| Formula | Space group | Case | Functional | Remark | Result |
|---|---|---|---|---|---|
| Pd₂Si(101̄0)/Ba₃P₁₄(010) Schottky contact | - | - | ML-r²SCAN+rVV10 with HSE06 band edges | this method failed a lab check | n-type Schottky barrier height 1.0 eV |
| non-crystalline Ta₁₆.₈Si₁₃.₇O₆₉.₅ | - | - | an ML model of a learned potential | - | mass density (ρ) 4.7 g/cm³ |
| amorphous Nb57Ge25Zr18 oxide | - | - | ML-r²SCAN with HSE06's shift | a learned potential made the glass; this method failed a lab check | predicted optical gap E_opt from Tauc extrapolation 4.4 eV |
| tetragonal O₄PtZn₂ | P4₁22 | O vacancy defect (VO), in the growth that favours it most | ML-r²SCAN+rVV10 with HSE06 band edges | further charges may be stable | formation energy for EF in the middle of the band gap 1.8 eV |
| cubic Cu₃O₂Tl | F4̄3m | - | ML-r²SCAN+U | - | modulus of rigidity (G) 6 GPa |
| (0001) trigonal Ga₂La₄Ni₉ surface | P3 | - | ML-r²SCAN+rVV10 | - | surface formation energy 1.3 J m⁻² |
| In8Ge4TeSe3 | P1 | interstitial Ge | ML-HSE06 hybrid DFT | further charges may be stable | (+/0) CTL above the VBM 0.6 eV |
| orthorhombic Fe₆Pb₆Sn | Immm | - | ML-r2SCAN meta-GGA | - | E_f 0.2 eV atom⁻¹ |
| hexagonal AgNb₃S₆ | P6₃/mcm | neutral Ag vacancy defect (VAg), Ag-rich | ML-r2SCAN meta-GGA | - | defect formation energy 0.4 eV |
| orthorhombic Ca₄Cu₆Mg₆Si₅Zn₄ | Fmm2 | - | ML-r2SCAN meta-GGA | - | E_f -0.3 eV atom⁻¹ |
| non-crystalline B₁₇.₁Hf₁₄.₅Y₅.₆O₆₂.₉ | - | - | ML-r²SCAN with HSE06's shift | a learned potential made the glass; this method failed a lab check | predicted optical gap E_opt from Tauc extrapolation 6.0 eV |
| In₀.₇₅Ga₀.₂₅As₀.₅₆₂₅P₀.₄₃₇₅/Cd₀.₈₇₅Mg₀.₁₂₅S₀.₈₁₂₅Se₀.₁₈₇₅ interface, coherently strained to (001)-oriented GaAs | - | - | ML-HSE06 with spin–orbit coupling | this method failed a lab check | valence band offset of the first layer with respect to the second layer 1.3 eV |
| hexagonal Ga₆La₂Pt₃ | P6̄2m | - | ML-r2SCAN meta-GGA | - | predicted energy gap 0.0 eV |
| La₀.₅Bi₀.₅InO₃/YInO₃ interface, coherently strained to (001)-oriented Ba₀.₅Sr₀.₅Sn₀.₂₅Ge₀.₇₅O₃ | - | - | an ML model of a dielectric-dependent hybrid with spin–orbit coupling | this method failed a lab check | valence band offset of the first layer with respect to the second layer 0.7 eV |
| orthorhombic BaGaIn₁₁ | Amm2 | - | ML-r2SCAN meta-GGA | - | E_f -0.1 eV atom⁻¹ |
| (001) tetragonal AgAs₂Ga₃S₂ surface | P4̄m2 | from the bulk band edges | ML-r²SCAN+rVV10 | - | valence band maximum below the vacuum level 5.0 eV |